# Machine-learning estimates

With ML-DFT (r2SCAN), we obtain for Ta<sub>2</sub>SiC (No. 194) a v<sub>l</sub> of 5.78 km s⁻¹.
Calculations on Ca<sub>2</sub>ZnS<sub>3</sub> (No. 4) (calculated at 300 K) with ML-r²SCAN+rVV10 yield a polycrystalline lattice thermal conductivity (100 nm grain size) of 1.63 W/m·K.
Calculations on the Va<sub>O</sub><sup>0</sup> defect in NH<sub>4</sub>SmHP<sub>3</sub>O<sub>10</sub> (No. 2) (O-rich regime) with ML-r²SCAN+rVV10 yield an E<sub>f</sub> (unrelaxed) of 5.5 eV.
Calculations on Ba<sub>3</sub>BiO<sub>4</sub>I (No. 62) with ML-r²SCAN+rVV10 yield a highest lattice vibrational frequency of 605 cm⁻¹.
Calculations on K2LiAsSe4 (Fddd) with ML-r²SCAN+rVV10 shifted to the HSE06 gap yield an ideal solar cell efficiency for a 0.5 μm thick absorber with direct absorption only of 14.0 %.
With ML-r²SCAN+rVV10, we obtain for NaLi<sub>2</sub>Sr<sub>8</sub>Tl<sub>2</sub>Si<sub>4</sub>I<sub>2</sub>Cl<sub>3</sub> (No. 166) a Young's modulus of 54 GPa.
Calculations on the In<sub>0.375</sub>Al<sub>0.625</sub>P<sub>0.9375</sub>Sb<sub>0.0625</sub>/Al<sub>0.625</sub>Ga<sub>0.375</sub>As<sub>0.9375</sub>Sb<sub>0.0625</sub> heterojunction, (001) orientation, at the in-plane lattice constant of GaAs with ML-HSE06+SOC yield a predicted energy gap of Al<sub>0.625</sub>Ga<sub>0.375</sub>As<sub>0.9375</sub>Sb<sub>0.0625</sub> of 1.78 eV.
Calculations on SrYCuBiO5 (P4mm) with ML-PBEsol+U yield a maximum g<sub>33</sub> over all directions of 80 mV m/N.
Calculations on Ba2YO3Cl (P4/nmm) with ML-DFT (r2SCAN) yield an energy of zero-point lattice vibrations of 39.9 meV/atom.
With ML-DFT (r2SCAN), we obtain for La2NiV2Si3 (Amm2) an elastic stiffness C33 of 154 GPa.
With ML-r²SCAN+rVV10, we obtain for SrCu<sub>2</sub>Bi<sub>2</sub> (No. 11) a ρλ along the most favorable axis of 16.1 ×10⁻¹⁶ Ω m².
Calculations on Mg<sub>2</sub>MoO<sub>5</sub> (No. 11) with ML-DFT (r2SCAN) yield a spontaneous magnetization of 0.004 T.
With ML-r²SCAN+rVV10, we obtain for CsPr(TeO<sub>3</sub>)<sub>2</sub> (No. 164) (remark: 4f levels left out) a predicted smallest valence-to-conduction band separation at the same k-point of 3.86 eV.
With ML-r²SCAN+U, we obtain for Sr<sub>2</sub>CuSeO<sub>6</sub> (No. 139) a cell volume per atom of 11.7 Å^3/atom.
Calculations on Cs<sub>3</sub>AgCd<sub>2</sub>Br<sub>8</sub> (No. 164) with ML-r²SCAN+rVV10 yield a basal-plane hole effective mass of 2.32 mₑ.
With ML-r²SCAN+rVV10, we obtain for AgPTe3 (Cmcm) an Im ε<sub>inter</sub> at ħω = 1.25 eV of 15.8.